Surrogate-model predictions

According to ML-HSE06, Ga at a site normally held by Zr and an interstitial N atom on neighbouring sites in monoclinic ZrO2 (space group P21/c) has an energy gain upon Ga_Zr(+1) + N_i(+3) → Ga_Zr–N_i(+4) of 1.73 eV.
At the ML-predicted HSE06 level, Si in place of one As atom beside In replacing a Ga atom in ZB GaAs shows a pair binding energy at total charge -1 of -0.04 eV.
At the surrogate HSE06 level, a complex of B substituting for Ga and substitutional Br on the N sublattice in wurtzite GaN shows a binding energy (positive if they attract) (Fermi level at mid-gap) of 1.09 eV.
At the ML-predicted HSE06 level, the In_Ge-Cl_i complex in diamond-cubic Ge (space group Fd-3m) shows a Fermi-level-dependent binding energy at the valence band's top of 0.59 eV.